HfFe2B2 (I4/mmm) was studied in ML-r²SCAN, where its intrinsic resistivity at 300 K equals 15.1 μΩ·cm. Within ML-r²SCAN+rVV10, C12H20F2GeN2O2 (C2/c) is found to have a valence-band hole effective mass of 9.4 mₑ.